Learned estimates of DFT results for possibly hypothetical materials (not calculations):

Cu6CaSi2Sb2 [R3, no. 146] | ML-r2SCAN+rVV10 | isochoric specific heat at 298 K: 0.35 J/(g K)